entry: C0.99Si0.01 | ML-estimated elastic stiffness constant C44 | 632 GPa
Example 2.3. Ni0.96Fe0.04O has an ML-estimated elastic constant C44 of 100 GPa.
In what follows, the ML-estimated elastic constant c44 of ScIn0.9Al0.1Ni2 (space group Fm-3m) is taken as 58 GPa.
Properties of DyNaF4
ML-estimated elastic constant C44: 51 GPa